## half-Heusler TmPtSb, vacancy on the antimony sublattice
ML-r2SCAN with HSE06 band edges results
remark: further charges may be stable; 4f levels left out
trap level E<sub>t</sub> − E<sub>v</sub> (-1/0): 0.36 eV

## 2L-LuOBr
ML-r2SCAN+rVV10 results
remark: this method failed a lab check
interlayer separation energy: 0.272 J m⁻²

## Sc<sub>2</sub>HfS<sub>5</sub> (space group Cmcm)
an ML model of an optimally tuned hybrid with spin-orbit coupling results
predicted energy band gap: 2.75 eV

## ZnHfO<sub>3</sub> (space group R3c), zinc interstitial migration, ion charge: 2, path: the easiest
ML-HSE06 on a learned potential's paths results
E<sub>m</sub>: 1.12 eV

## BaYGe2 (space group Pmmn), (010) surface
ML-DFT (r2SCAN) results
WF: 1.76 eV

## YCu2Sb2 (space group Cmcm), (010) surface
ML-DFT (r2SCAN) results
F adsorption energy (r2SCAN): -1.71 eV

## CaZrTa<sub>2</sub>S<sub>4</sub> (space group Imma), (110) surface plane
ML-DFT (r2SCAN) results
γ<sub>surf</sub>: 0.69 J m⁻²

## interface of Mg<sub>0.625</sub>Hg<sub>0.375</sub>Te with Hg<sub>0.375</sub>Mg<sub>0.625</sub>S<sub>0.4375</sub>Te<sub>0.5625</sub>, strained to AlSb (001)
ML-HSE06+SOC results
remark: this method failed a lab check
conduction band step from the first layer to the second layer: -0.31 eV

## LaAgSn (space group P6<sub>3</sub>mc)
ML-DFT (r2SCAN) results
predicted energy band gap: 0.00 eV

## GaTlO<sub>2</sub> (space group R-3m)
ML-DFT (r2SCAN) results
total (electronic + ionic) dielectric constant: 31.6

## ZnTiO<sub>3</sub> (space group R3c), native oxygen interstitial
ML-r2SCAN with HSE06 band edges results
remark: further charges may be stable
trap level E<sub>t</sub> − E<sub>v</sub> (0/+1): 1.11 eV

## Nb<sub>2</sub>CoGa<sub>3</sub> (space group P6<sub>3</sub>/mmc)
ML-DFT (r2SCAN) results
B<sub>0</sub>: 174 GPa

## La3NiGa5 (space group P-62m)
ML-DFT (r2SCAN) results
unscreened plasma frequency: 2.44 eV

## AgCuCdSiS<sub>4</sub> (space group I-4), (102) surface plane, from the bulk band edges
ML-DFT (r2SCAN) results
VBM depth below vacuum: 5.57 eV

## Lu<sub>3</sub>ScS<sub>6</sub> (space group R3), antisite lutetium on the sulfur sublattice
ML-DD-RSH-CAM results
remark: further charges may be stable
trap level E<sub>t</sub> − E<sub>v</sub> (-1/0): 3.37 eV

## Y5O2NS4 (space group Cmcm), (021) surface, from the bulk band edges
ML-hybrid DFT (HSE06) results
VBM depth below vacuum: 5.69 eV

## amorphous Si90Ta10 oxide
ML-DFT (r2SCAN) results
remark: a learned potential made the glass
static relative permittivity: 4.46

## WB<sub>2</sub>/AlGaSb<sub>2</sub> (001) metal-semiconductor junction
ML-DFT (r2SCAN) results
interfacial energy: 1.58 J m⁻²

## Na<sub>2</sub>Nb<sub>2</sub>SeS<sub>3</sub> (space group P3m1)
ML-DFT (r2SCAN) results
orientation-averaged linear expansion coefficient α(300 K): 11.9 ppm/°C

## LiY<sub>2</sub>LaO (space group P4/mmm)
ML-DFT (r2SCAN) results
E<sub>form</sub>: -1.17 eV atom⁻¹

## Ti (0001)/monolayer MoSSe (Se side down) contact
ML-r2SCAN+rVV10 results
unrelaxed work of adhesion: 1.98 J m⁻²

## RhSb on SiGe(110)
ML-DFT (r2SCAN) results
interfacial energy: 0.22 J m⁻²

## R-3m Bi<sub>2</sub>Te<sub>3</sub> (0001)/F-43m CuI (110) interface
ML-r2SCAN+rVV10 with HSE06 band edges results
valence band step from the substrate to the film: -0.25 eV

## Sr4Zn2Cu3Ag2Au7 (space group P-3m1), (0001) surface
ML-DFT (r2SCAN) results
γ<sub>surf</sub>: 0.71 J m⁻²